Approximate values: calculated results with some random noise added.

In approximate HSE06, the association energy (neutral pair from neutral constituents, > 0 is attractive) associated with Cl on C's site next to interstitial N in 4H-SiC (P63mc) (remark: N_i can rearrange into a lower defect) is 3.25 eV.
As for the Mg-H pair (Mg_{Si}–Hᵢ) in 4H-SiC (P6₃mc, No. 186), the association energy ((Mg_{Si}–Hᵢ)[-1] from Mg_{Si}[-2] + Hᵢ[+1], > 0 is attractive) with approximate HSE06 comes out at about 2.5 eV.
Evaluating the association energy (neutral pair from neutral constituents, > 0 is attractive) for the As-Li pair (As_{N}–Liᵢ) in wurtzite GaN with approximate HSE06 gives about 0.3 eV.
Estimated association energy ((Fe_{Ga}–N_{O})[+5] from Fe_{Ga}[+1] + N_{O}[+4], > 0 is attractive) for the Fe-N pair (Fe_{Ga}–N_{O}) in monoclinic Ga₂O₃ (remark: the host may rearrange around Fe_Ga–N_O(+5); Fe_Ga–N_O(+5) may not be converged) (approximate HSE06): -0.92 eV.
Property: CBM of AlP₀.₆₂₅Sb₀.₃₇₅ relative to Ge₀.₉₀₆₂₅Sn₀.₀₉₃₇₅; system: Ge₀.₉₀₆₂₅Sn₀.₀₉₃₇₅/AlP₀.₆₂₅Sb₀.₃₇₅, (110) orientation, at the in-plane lattice constant of Ge (remark: this method failed a lab check: barrier for electrons); approximate HSE06 with spin–orbit coupling value: -0.3 eV.
For a missing O atom (v_{O}) in wurtzite ZnO (P6₃mc, No. 186), approximate HSE06 gives the metastable trap depth Ec − Et (+2/+1) as about 0.26 eV.
Going by approximate HSE06, the E_seg (relative to bulk GaN) for Sc replacing Al or Ga at the interface of Al₀.₂₅Ga₀.₇₅N grown on GaN(0001) (2.85×10¹⁴ cm⁻²) should be -0.02 eV.
System: Sn migration by the vacancy mechanism in Mo (Im-3m, bcc, on Mo's site, paired with a vacancy of Mo); functional: approximate r2SCAN; barrier to long-range migration in three dimensions: about 1.68 eV.
The VBM of Al₀.₄₃₇₅Ga₀.₅₆₂₅As relative to In₀.₂₅Al₀.₇₅As₀.₅₆₂₅P₀.₄₃₇₅ that approximate HSE06 with spin–orbit coupling assigns to Al₀.₄₃₇₅Ga₀.₅₆₂₅As/In₀.₂₅Al₀.₇₅As₀.₅₆₂₅P₀.₄₃₇₅, (001) orientation, at the in-plane lattice constant of GaAs is 0.5 eV.
Question: For a bilayer with WTe₂ on top of Mo₀.₇₅W₀.₂₅Se₂, what is the CBM of WTe₂ relative to Mo₀.₇₅W₀.₂₅Se₂ in approximate r2SCAN+rVV10 with HSE06 band edges? Answer: about 0.3 eV.
For reference, the approximate HSE06 association energy ((Sb_{Si}–Oᵢ)[+1] from Sb_{Si}[+1] + Oᵢ[0], > 0 is attractive) for the Sb-O pair (Sb_{Si}–Oᵢ) in diamond cubic Si is about 0.1 eV.
According to approximate HSE06, the association energy ((Ge_{Si}–Naᵢ)[+1] from Ge_{Si}[0] + Naᵢ[+1], > 0 is attractive) for the Ge-Na pair (Ge_{Si}–Naᵢ) in diamond cubic Si equals -0.72 eV.
We report the approximate HSE06 association energy (neutral pair from neutral constituents, > 0 is attractive) for a hafnium–oxygen divacancy (v_{Hf}–v_{O}) in o-HfO₂ (Pca2₁, No. 29) (remark: the host may rearrange around v_Hf–v_O(0); v_Hf(0) can rearrange into a lower defect; the host may rearrange around v_Hf(0); v_Hf can rearrange into a lower defect) as 5.7 eV.
Approximate r2SCAN predicts the barrier to long-range migration in three dimensions for interstitial H diffusion in BN (F-43m, No. 216, zinc-blende, q = -1) to be 1.3 eV.
For a bilayer with GaTe on top of SnS₂, the CBM of GaTe relative to SnS₂ expected from approximate r2SCAN+rVV10 with HSE06 band edges is 1.75 eV.
Density functional theory with approximate HSE06 puts the metastable trap depth Ec − Et (0/-1) for La on Hf's site next to S on O's site in monoclinic HfO2 (P21/c) (remark: a level of La_Hf–S_O may be missing) at about 3.5 eV.
